Rough figures, taken from calculations and perturbed at random

1. HfO2 (Pca21), La_Hf-Sc_Hf complex: approximate HSE06 binding energy associated with La_Hf(-1) + Sc_Hf(-1) → La_Hf–Sc_Hf(-2) 0.07 eV